{"formula": "FeNiPd2", "sg": "P4/mmm", "xc": "ML-r2SCAN", "universal anisotropy index": 0.85}
{"formula": "KInO", "sg": "Imma", "xc": "ML-HSE06", "volume [Å³ per atom]": 22.9}